A fitted model's guesses for real and hypothetical materials (not first-principles results):

According to ML-r2SCAN with HSE06's shift, Al₀.₆₈Zr₀.₂₂Y₀.₁O₁.₆₁ glass (remark: a learned potential made the glass; this method failed a lab check) has an estimated optical band gap E_g from the Tauc plot of 5.59 eV.

At the ML-r2SCAN with HSE06's shift level, Ti₀.₆₆Y₀.₃₄O₁.₈₃ glass (remark: a learned potential made the glass; this method failed a lab check) shows an estimated optical band gap E_g from the Tauc plot of 4.25 eV.

At the ML-r2SCAN with HSE06's shift level, amorphous Zn50Zr39Ca11 oxide (remark: a learned potential made the glass; this method failed a lab check) shows an estimated optical band gap E_g from the Tauc plot of 4.35 eV.

According to ML-r2SCAN with HSE06's shift, Ta₀.₅₈Ge₀.₃₈Mg₀.₀₄O₂.₂₅ glass (remark: a learned potential made the glass; this method failed a lab check) has an estimated optical band gap E_g from the Tauc plot of 4.92 eV.

According to ML-r2SCAN with HSE06's shift, amorphous Hf52Ti28Si20 oxide (remark: a learned potential made the glass; this method failed a lab check) has an estimated optical band gap E_g from the Tauc plot of 4.36 eV.

At the ML-r2SCAN with HSE06's shift level, Al₀.₅₆Zr₀.₄₄OxNy glass (N/(N+O) = 0.27) (remark: a learned potential made the glass; this method failed a lab check) shows an estimated optical band gap E_g from the Tauc plot of 3.88 eV.

At the ML-r2SCAN with HSE06's shift level, Si₀.₆₁In₀.₂₉P₀.₁O₁.₉₀₅ glass (remark: a learned potential made the glass; this method failed a lab check) shows an estimated optical band gap E_g from the Tauc plot of 4.46 eV.

At the ML-r2SCAN with HSE06's shift level, Ge₄₅In₂₈Sb₁₄Se₁₃ glass (remark: a learned potential made the glass; this method failed a lab check) shows an estimated optical band gap E_g from the Tauc plot of 0.27 eV.